compound	space group	case	method	remark	result
germanium (110)/Nb3Te interface	-	-	ML-r2SCAN with HSE06 band edges	this method failed a lab check	electron barrier 0.60 eV
Er6V5Zn3Si10	I4/mcm	-	ML-r2SCAN, quasi-harmonic to first order	-	mean linear thermal expansion at 300 K by r2SCAN 10.1 10⁻⁶/K
Lu3Mo2WN9	Imm2	-	ML-G0W0 with spin-orbit coupling	-	predicted band gap 2.41 eV
Na(110) on Hf-ended SrHfO3(010) (orthorhombic perovskite structure)	-	-	ML-r2SCAN+rVV10 with HSE06 band edges	-	electron barrier 0.89 eV
magnesium orthosilicate (100) covered by magnesium (0001)	-	-	ML-r2SCAN+rVV10	this method failed a lab check	work of separation 0.78 J/m²
film of a-Ge0.6Al0.4O1.8 on gallium nitride	-	-	ML-r2SCAN with hybrid band edges	a learned potential made the glass; this method failed a lab check	electron barrier 1.61 eV
Sc9NbSb3W4	P4	-	ML-r²SCAN	without LO-TO splitting	highest zone-center phonon 281 cm-1
single-layer zirconium diselenide supported on PtTe	-	-	ML-r2SCAN+rVV10 with HSE06 band edges	this method failed a lab check	electron barrier 0.24 eV
Sn/Si0.0625Ge0.9375 on Ge(110)	-	-	ML-HSE06 with spin–orbit coupling	this method failed a lab check	hole barrier from the first layer into the second 0.29 eV
Pd13P2	P-1	-	ML-r²SCAN	-	plasma frequency 3.38 eV
Ba2Ir2Ru3O15	Fm-3m	(1 0 0) surface plane	ML-RPBE	-	adsorption energy of O by RPBE 2.30 eV
Mn2Sn	P21212	(0 1 0) surface plane	ML-r2SCAN+rVV10	-	work function 4.26 eV
Zr2PdZn2	P4/mbm	(1 1 0) surface plane	ML-r²SCAN	-	work function 3.96 eV
Ta2AlC on 4H-SiC(0001)	-	-	ML-r²SCAN	-	interface energy 0.59 J/m²
RbHg2BSe4	I-4	(1 1 0) surface plane	ML-RPBE	-	adsorption energy of H by RPBE 0.57 eV
lead fluoride (110) covered by iridium (001)	-	-	ML-r2SCAN+rVV10	this method failed a lab check	work of separation 0.86 J/m²